Output of a DFT surrogate for possibly hypothetical materials (not simulated directly):

compound, space group, theory, elastic tensor component C44 [GPa]
La₆CrZn₂S₁₄, P1, ML-r2SCAN meta-GGA, 27.3
Ag₂BaGeS₄, I-42m, ML-r²SCAN+rVV10 and r²SCAN, 18.2
BaMg₂(CO₃)₂F₂, C2/c, ML-r2SCAN meta-GGA, 34.0
ZrCuAs, P4/nmm, ML-r2SCAN meta-GGA, 49.8
Nb₆MoRu, I4/mmm, ML-r2SCAN meta-GGA, 68.0
Th₂Fe, I4/mcm, ML-r2SCAN meta-GGA, 22.9
Mg₃NiS₆O₂F₄, Fdd2, ML-r²SCAN+U+rVV10, 18.3
NaAsS₂, C2/c, ML-r2SCAN meta-GGA, 12.0
La5Mn2Te8Pt, P-6m2, ML-r2SCAN meta-GGA, 22.8
Cs₂Si₉P₈, P4/mmm, ML-r2SCAN meta-GGA, 17.5
La₄As₂S₃, C2/m, ML-r²SCAN+rVV10, 33.0
YRuPtGa2, P4/nmm, ML-r2SCAN meta-GGA, 28.2
ReSi₂₈Ge₂₁W, P6₃/mmc, ML-r2SCAN meta-GGA, 60.0
Y2HfMgTi2B12, P6/mmm, ML-r2SCAN meta-GGA, 172.2
BaAu₂SiSe₄, I222, ML-r²SCAN+rVV10 and r²SCAN, 7.7
PtPdGe, Pm-3m, ML-r2SCAN meta-GGA, 35.7